Learned estimates of DFT results for known or invented materials

ML-r²SCAN+rVV10 run on glassy B0.51Ti0.49Ox (remark: a learned potential made the glass) finished: density = 2.96 g/cm³
ML-r²SCAN+rVV10 run on amorphous W46Zn25Sn19Co10 oxide (remark: a learned potential made the glass) finished: density = 6.09 g/cm³